- CaSi2B2O8 in P-1, triclinic: ML-DFT (r2SCAN) ε(0) 10.7
- Ni3Ta on top of amorphous Al2O3, with 4.5 interfacial O atoms per nm²: ML-DFT (r2SCAN) (remark: a learned potential made the glass; this method failed a lab check) effective metal work function 4.75 eV
- ScTa3Ir2 (110) surface in Cmmm, orthorhombic: ML-DFT (r2SCAN) hydrogen adsorption energy calculated with the r²SCAN functional -1.00 eV
- Zn2PdSi3 in Fmmm, (010) surface: ML-DFT (r2SCAN) work function Φ 4.53 eV
- amorphous Ge–Te–S (41 at.% Ge, 41 at.% Te and 18 at.% S): an ML model of a learned potential mass per unit volume 4.76 g cm⁻³
- Pt3CTe (10-1) surface in Pm, monoclinic: ML-r2SCAN+rVV10 specific surface energy 0.76 J m⁻²
- RhPdPb4 (100) surface in I422, tetragonal: ML-r2SCAN+rVV10 work function Φ 4.04 eV
- Pt5Ga3 on ZnO(10-10): ML-DFT (r2SCAN) interfacial energy 0.85 J m⁻²
- YbNiGa2 in Cmcm: ML-DFT (r2SCAN) bulk elastic modulus 85 GPa
- amorphous Zr–Si–B (67 at.% Zr, 24 at.% Si and 9 at.% B): ML-DFT (r2SCAN) (remark: a learned potential made the glass) density (d) 5.86 g cm⁻³
- amorphous Hf53Zr47 oxynitride with 48% N: ML-r2SCAN+rVV10 (remark: a learned potential made the glass) formation energy per atom (E_form) -2.70 eV atom⁻¹
- amorphous AlSiYOx (Al:Si:Y = 44:39:17): ML-DFT (r2SCAN) (remark: a learned potential made the glass) formation energy per atom (ΔE_f) -3.16 eV atom⁻¹
- Sc2S3(001) on a Ba3In2O6(001) substrate: ML-r2SCAN+rVV10 (remark: this method failed a lab check) interface separation energy 1.17 J m⁻²
- amorphous Lu–B–N–H (16 at.% Lu, 34 at.% B, 36 at.% N and 14 at.% H, ρ = 2.864 g/cm³): ML-r2SCAN+rVV10 (remark: a learned potential made the glass) E 321 GPa
- amorphous ScTiSiOx (Sc:Ti:Si = 75:19:6): ML-r2SCAN with HSE06's shift (remark: a learned potential made the glass; this method failed a lab check) predicted Tauc band gap 4.57 eV
- DyPd7Au4 in P4/mmm, tetragonal: ML-DFT (r2SCAN) shear modulus 43.2 GPa